Predictions of a model fitted to DFT for real and hypothetical materials

Q: What does ML-DFT (r2SCAN) give for As8O32Sr4Ti3Zr in Cc, no. 9?
A: The hole mass is 10.5 m_e.

Q: What does ML-r2SCAN+rVV10 give for Se13Si2Sn4Sr3 in Pmc2_1, no. 26?
A: The hole mass is 2.24 m_e.

Task: estimate the ML-HSE06 with spin-orbit coupling where it matters, averaged at 300 K, over all directions result for MgGaAlS4 in Pnma.
Answer: mean hole mass in HSE06 1.28 mₑ

Q: What does ML-DFT (r2SCAN) give for NaO4Rb3Ti in P2_1/c, no. 14?
A: The hole mass is 16.8 m_e.

Q: What does ML-r2SCAN, averaged at 300 K, over all directions give for BiFeMnO5Sr in P4/nmm, no. 129?
A: The mean hole mass is 1.48 mₑ.

Task: estimate the ML-DFT (r2SCAN) result for CsBaBiO4 in I4mm.
Answer: hole mass 3.8 m_e

Task: estimate the ML-DFT (r2SCAN) result for H6OSr4 in P4_2/nmc, no. 137.
Answer: hole mass 3.2 m_e

Q: What does ML-r2SCAN+rVV10 give for ClFeS in P2_1/c, no. 14?
A: The hole mass is 4.8 m_e.

Q: What does ML-DFT (r2SCAN) give for NbO6SrV in P-1, no. 2?
A: The hole mass is 4.6 m_e.

Q: What does ML-DFT (r2SCAN) give for La2O2Se in P-3m1?
A: The hole mass is 1.21 m_e.

Task: estimate the ML-r2SCAN+rVV10 result for Br7Ta3 in Cmce, no. 64.
Answer: hole mass 7.0 m_e

Task: estimate the ML-r2SCAN+rVV10 result for C18H26CuN4O4 in P-1, no. 2.
Answer: hole mass 20.2 m_e

Task: estimate the ML-r2SCAN+rVV10 result for AsFH5NO4Sn in Pnma, no. 62.
Answer: hole mass 2.87 m_e

Task: estimate the ML-DFT (r2SCAN) result for ZrCaNi2Bi2 in P3m1.
Answer: hole mass 0.43 m_e

Q: What does ML-r2SCAN+rVV10 give for Cl5FRuTl2 in I4mm, no. 107?
A: The hole mass is 3.3 m_e.

Task: estimate the ML-r2SCAN+rVV10 result for BrI2 in C2, no. 5.
Answer: hole mass 1.47 m_e

Task: estimate the ML-r2SCAN+rVV10 result for Na2Se6TlU2 in C2/m, no. 12.
Answer: hole mass 3.00 m_e

Q: What does ML-r2SCAN+rVV10 give for C6H4B2O4 in Pbca, no. 61?
A: The hole mass is 5.1 m_e.

Q: What does ML-r2SCAN+rVV10 give for C6H16Ag2I4N2 in P2_1/c, no. 14?
A: The hole mass is 2.19 m_e.

Task: estimate the ML-r2SCAN+U result for HNi4O14Te4 in C2/c, no. 15.
Answer: hole mass 8.6 m_e

Task: estimate the ML-r2SCAN+U result for Cs5PuV3HO14 in R3.
Answer: hole mass 26.9 m_e

Q: What does ML-DFT (r2SCAN) give for BaGe3O13Y4 in P6_3, no. 173?
A: The hole mass is 7.7 m_e.

Q: What does ML-r2SCAN+rVV10 give for C20H14N2O8 in P-1, no. 2?
A: The hole mass is 7.4 m_e.

Task: estimate the ML-r2SCAN+rVV10, without spin-orbit coupling, averaged at 300 K, over all directions result for KScSe2 in R-3m, no. 166.
Answer: mean hole mass 0.57 mₑ

Task: estimate the ML-r2SCAN+rVV10 result for F56HgI8Xe7 in P1, no. 1.
Answer: hole mass 18.8 m_e

Task: estimate the ML-DFT (r2SCAN) result for Ce2H2SeTe in P-3m1, no. 164.
Answer: hole mass 10.6 m_e

Q: What does ML-r2SCAN+rVV10 give for GeIn2MgN4 in I-4, no. 82?
A: The hole mass is 1.22 m_e.

Task: estimate the ML-DFT (r2SCAN) result for sodium dichromate in P-1, no. 2.
Answer: hole mass 13.5 m_e

Q: What does ML-HSE06 with spin-orbit coupling where it matters, averaged at 300 K, over all directions give for Cl2I4In2Zr in C2/m, no. 12 (carriers: holes)?
A: The mean hole mass in HSE06 is 0.64 mₑ.

Task: estimate the ML-r2SCAN+U result for Pb3O2(OH)2 in C2.
Answer: hole mass 2.20 m_e

Q: What does ML-r2SCAN+rVV10 give for Pu2Se6Tl3U in C2/m, no. 12?
A: The hole mass is 4.7 m_e.

Q: What does ML-r2SCAN+rVV10 give for AgBr2K5O2 in Amm2, no. 38?
A: The hole mass is 3.00 m_e.